# Surrogate-model predictions for materials that may not exist (not simulated directly)

When V_Se (q = 0) in monoclinic In2TeSe4 (C2/m, #12) (Se-rich) is calculated with ML-r²SCAN, the defect formation enthalpy ΔHf is 1.27 eV. When V_As (q = 0) in trigonal AsS2 (P-3m1, #164) (As-rich) is calculated with ML-r2SCAN+rVV10, the defect formation enthalpy ΔHf is 1.14 eV. When a neutral P vacancy in Sn2UP4 (I41/a) (P-rich) is calculated with ML-r²SCAN, the defect formation enthalpy ΔHf is 1.25 eV. When V_Ti (q = 0) in trigonal Ti3AgGa2 (P-3m1, #164) (Ti-rich) is calculated with ML-r²SCAN, the defect formation enthalpy ΔHf is 1.42 eV. When V_N (q = 0) in orthorhombic La6TbAl2N3 (Cmcm, #63) (N-rich) is calculated with ML-r²SCAN, the defect formation enthalpy ΔHf is 3.54 eV. When a neutral O vacancy in BeTaBO5 (P21/c) (O-rich) is calculated with ML-r²SCAN, the defect formation enthalpy ΔHf is 6.53 eV. When V_Cu (q = 0) in tetragonal ZrPtCu (I4mm, #107) (Cu-rich) is calculated with ML-r²SCAN, the defect formation enthalpy ΔHf is 0.93 eV. When V_N (q = 0) in monoclinic Sr4Al3B12N (Cm, #8) (N-rich) is calculated with ML-r²SCAN, the defect formation enthalpy ΔHf is 4.13 eV. We ran ML-r²SCAN on V_Ga (q = 0) in monoclinic Nb3AgGa3 (C2/m, #12) (Ga-rich) and found that its defect formation enthalpy ΔHf is 2.15 eV. When V_Au (q = 0) in orthorhombic CaAgAuSi3 (Fmmm, #69) (Au-rich) is calculated with ML-r²SCAN, the defect formation enthalpy ΔHf is 1.35 eV. When V_Sn (q = 0) in orthorhombic In13Sn3 (Amm2, #38) (Sn-rich) is calculated with ML-r²SCAN, the defect formation enthalpy ΔHf is 0.17 eV. When V_S (q = 0) in trigonal KCr(SO4)2 (P-3, #147) (S-rich) is calculated with ML-r2SCAN+U, the defect formation enthalpy ΔHf is 8.60 eV.